Crystal; Space group; Case; Functional; Remark; Result
Hg0.375Cd0.125Mg0.5Te/HgxMg1−xTe (x = 0.5625) interface, strained to CdTe (001); -; -; ML-HSE06 + SOC; this method failed a lab check; hole barrier from Hg0.375Cd0.125Mg0.5Te into Hg0.5625Mg0.4375Te -0.1 eV
DyRuSi2(100) surface; #57; -; ML-r2SCAN meta-GGA; -; surface formation energy 1.7 J/m2
film of Co (0001) (P63/mmc) on TaNi2 (110) (I4/mmm), fit 2; -; -; ML-r2SCAN+rVV10; this method failed a lab check; W_sep 4.8 J/m2
Ge/InP interface, strained to Zn0.1875Mg0.8125S (001); -; -; ML-HSE06 + SOC; this method failed a lab check; electron barrier from Ge into InP -0.1 eV
Sr3Ca9Fe2Ni6Sn16; #12; -; ML-r2SCAN meta-GGA; -; bare plasma frequency ωpl 2.1 eV
FrRb2LaF6; #12; -; ML-r2SCAN meta-GGA; -; effective mass of electrons 0.5 m_e
BiScTe3; #160; -; ML-r2SCAN+rVV10; -; effective mass of electrons 1.0 m_e
Ca2NiPt2; P4/mbm; -; ML-r2SCAN meta-GGA; -; bare plasma frequency ωpl 2.9 eV
BaLa5Si3Ag3; Cmmm; (131) surface; ML-r2SCAN meta-GGA; -; work function Φ 2.9 eV
Mg3Ta2N4; #166; -; ML-r2SCAN meta-GGA; -; formation energy from the elements -1.1 eV/atom
MgCd2O3; Cmc21; -; ML-r2SCAN meta-GGA; -; electronic dielectric permittivity εel (r2SCAN meta-GGA) 4.2
calcium dioxide (CaO2); #225; -; ML-r2SCAN meta-GGA; -; mh* 1.8 m_e
ScPa3AlSn2N4; #156; -; ML-r2SCAN meta-GGA; -; shear modulus 66 GPa
PbTi2O5; #59; -; ML-r2SCAN+U; -; bulk modulus 61 GPa
amorphous Si57Hf31Ru12 oxide; -; -; ML-r2SCAN+rVV10; a learned potential made the glass; Young's modulus (Y) 79 GPa
AuPb2/AlP (001) contact; -; -; ML-r2SCAN with HSE06 band edges; this method failed a lab check; Schottky barrier Φn 0.9 eV
ZnSn2As2; #141; -; ML-r2SCAN meta-GGA; -; shear modulus 27 GPa
Nb3Si2; P4/mbm; (201) surface; ML-r2SCAN meta-GGA; -; surface formation energy 2.2 J/m2
BaSrZn6P4H4O20; R-3m; -; ML-GW (G₀W₀@r2SCAN); -; predicted bandgap 6.9 eV
Mg4Zr3Re6O20; #164; -; ML-r2SCAN, quasi-harmonic to first order; -; direction-averaged linear expansion coefficient αL(300 K) computed with the r2SCAN functional 4 ×10⁻⁶ K⁻¹
europium(II) thiosilicate (Eu2SiS4); #166; (0001) face; ML-r2SCAN+D4; -; ionisation energy 4.4 eV
Zr2CuPd4Au; P-6m2; -; ML-r2SCAN meta-GGA; -; formation energy from the elements -0.6 eV/atom
Er2Zn2CdS6; #6; -; ML-GW (G₀W₀@r2SCAN); 4f levels left out; predicted bandgap 3.4 eV
Cu3Ca(OH)6Cl2; #164; -; ML-r2SCAN+U+rVV10; -; formation energy from the elements -1.3 eV/atom